Machine-learning estimates:

ML-r2SCAN run on La in the Ni matrix (T = 800 K) finished: free energy of segregation to grain boundaries = -2.2 eV
ML-r²SCAN+rVV10 run on C8H2Cl5N (space group P-4m2) finished: hole mass = 5 m_e
ML-HSE06 run on monoclinic HgMn8O4 (space group C2/m, monoclinic) finished: predicted band gap = 0.0 eV
ML-r²SCAN on a learned potential's paths run on orthorhombic In3Pd5 (space group Cmmm, orthorhombic), Va_Pd migration, path: the easiest finished: migration barrier = 0.9 eV
ML-r2SCAN run on Nb2InSn (space group P422) finished: resistivity at 300 K = 73 μΩ cm
ML-r²SCAN+rVV10 run on Rh(001) on M′-fergusonite-structured YTaO4(010) (remark: this method failed a lab check) finished: work of separation = 1.1 J/m²
ML-r²SCAN and HSE06 run on cubic manganese selenide (MnSe) (space group F-43m, cubic) finished: static dielectric constant = 8
ML-HSE06 run on triclinic CoLiBr2F (space group P-1, triclinic) finished: electronic permittivity = 3.1
ML-r²SCAN+rVV10 run on monoclinic BaZrAs2O8 (201) (space group C2/m, monoclinic) finished: ionization potential = 7.3 eV
ML-r2SCAN run on orthorhombic VFe2Tb2Si5 (011) (space group Ibam, orthorhombic) finished: work function = 4.0 eV
ML-r2SCAN run on film of Na on Ga2AsSb(110) finished: interface energy = -0.8 J/m²
ML-r²SCAN+rVV10 run on amorphous Al53Sc47 oxide (remark: a learned potential made the glass) finished: formation energy = -3.5 eV/atom
ML-r2SCAN run on monoclinic Pd8V2Sb (110) (space group C2/m, monoclinic) finished: adsorption energy of H by r2SCAN = -0.5 eV
ML-r²SCAN+D3 run on amorphous Ge22As37Se26Te15 (remark: a learned potential made the glass) finished: formation energy = 0.0 eV/atom
ML-HSE06 with spin–orbit coupling run on interface of Zn0.5Hg0.5Se with Al0.5625Ga0.4375As0.4375Sb0.5625 (substrate: InP(001)) (remark: this method failed a lab check) finished: hole barrier from the first layer into the second = -0.7 eV
ML-r²SCAN+rVV10 with HSE06 band edges run on Fm-3m Ag(110)/I-42d ZnSnP2(101) (remark: this method failed a lab check) finished: electron barrier = 1.0 eV
ML-r²SCAN+rVV10 with HSE06 band edges run on TiAl(101) on scheelite-structured BaWO4(101) finished: electron barrier = 1.3 eV
ML-r2SCAN run on a-SiO2/a-HfO2 (oxide layer: 75% Ti + 25% Ra) (remark: a learned potential made the glass; this method failed a lab check; the HfO2 is largely crystalline) finished: threshold shift = -0.48 V
ML-r²SCAN+rVV10 run on I4/mmm Ba2HfS4(001)/Pmc21 AlInN2(010) [wurtzite (10-10)] (remark: this method failed a lab check) finished: work of separation = 1.0 J/m²
ML-r²SCAN+rVV10 run on amorphous Ge53Se47 (remark: a learned potential made the glass) finished: formation energy = -0.1 eV/atom
ML-r²SCAN+rVV10 with HSE06 band edges run on Cd(10-10)–ML MoSSe (Se side down) interface (remark: this method failed a lab check) finished: electron barrier = 0.7 eV
ML-r²SCAN+U run on NiTi2O5 (space group P-1) finished: mean electron effective mass = 4 electron masses
ML-r2SCAN run on amorphous Cu84Sr16 oxide (remark: a learned potential made the glass) finished: static dielectric constant = 13
ML-r2SCAN run on monoclinic Hf3Sc2N6 (101) (space group C2/m, monoclinic) finished: surface energy = 1.3 J/m²